Approximate values: calculated results with some random noise added.

Density functional theory with approximate DFT-r2SCAN puts the impurity segregation energy (interface minus bulk InP) for the C-for-As or C-for-P substitution at the heterointerface of In₀.₅Ga₀.₅As on (001)-oriented InP (1.43×10¹⁴ atoms/cm²) at about -0.23 eV.
Q: What is the approximate DFT-HSE06 binding energy E_b (V_W⁻¹ + Hᵢ⁺¹ → (V_W–Hᵢ)⁰, energy cost of separating the pair) for a pair made of a W-site vacancy and a H interstitial defect in 2H-tungsten(IV) selenide (P6₃/mmc, No. 194)? A: 0.99 eV.
For reference, the approximate r2SCAN+rVV10 ideal work of separation for P-3m1 ZrTe2(0001) on Fd-3m LaNi2(111) is about 1.30 J/m^2.
For reference, the approximate DFT-HSE06 binding energy E_b (neutral pair from neutral constituents, energy cost of separating the pair) for F on O's site next to F on O's site in bixbyite In2O3 (Ia-3) is -0.45 eV.
The approximate r2SCAN with HSE06 band edges prediction for the E_F − E_v at the interface of NbGe₂ on AlN(0001) (remark: this method failed its lab check) is about 3.14 eV.
Question: For vacancy-assisted diffusion of substitutional Fe on La sites in hexagonal lanthanum(III) oxide (charge state -3, unpaired electrons: 5), what is the maximum saddle-point energy of jumps in which the solute moves in approximate DFT-HSE06? Answer: about 1.08 eV.
The approximate r2SCAN+rVV10 with HSE06 band edges number for the conduction-band offset (SrCuAs minus MnO₂) of P63/mmc SrCuAs(10-10) on P42/mnm MnO2(100) is 0.40 eV.
Approximate DFT-HSE06 predicts the binding energy E_b (neutral pair from neutral constituents, energy cost of separating the pair) for a pair made of a Cl substitutional on O and an O-site vacancy in α-aluminium oxide (R3̄c, No. 167) to be 2.06 eV.
According to approximate r2SCAN (Ansatz, on VASP's structure), the segregation energy relative to the bulk for P_Si at the a-Ti₀.₆₂(Si,Ge)0.38/Si₀.₅Ge₀.₅ contact (sample 1, plane 1, site 3, neighbors: 2 Ti, 1 Ge, 2 Si) equals -1.31 eV.
For reference, the approximate PBE0 binding energy E_b (C_Al⁻¹ + Cl_O⁺¹ → (C_Al–Cl_O)⁰, energy cost of separating the pair) for C on Al's site next to Cl on O's site in α-Al2O3 (R-3c) (remark: C_Al–Cl_O can rearrange into a lower defect) is 1.61 eV.
With the approximate DFT-r2SCAN functional, the metastable acceptor ionization energy (-1/0) for a pair made of a Ge substitutional on Al and an Y substitutional on Al in 2H-aluminium nitride (remark: the host may rearrange around Ge_Al–Y_Al(-1)) works out to about 3.96 eV.
Approximate HSE06+SOC conduction-band offset (GaAs₀.₅₆₂₅P₀.₀₆₂₅Sb₀.₃₇₅ minus In₀.₈₇₅Ga₀.₁₂₅As) for In0.875Ga0.125As/GaAs0.5625P0.0625Sb0.375 on InP(001): about 0.6 eV.
System: a pair made of a Si-on-Hf antisite and an Y substitutional on Hf in zircon-type hafnium orthosilicate; functional: approximate DFT-HSE06; binding energy E_b (Si_Hf⁺¹ + Y_Hf⁻¹ → (Si_Hf–Y_Hf)⁰, energy cost of separating the pair): about 0.43 eV.
Approximate DFT-HSE06 impurity segregation energy (interface minus bulk AlN) for interstitial Cu at the AlN/GaN(0001) interface (2.85×10¹⁴ atoms/cm²): -0.54 eV.
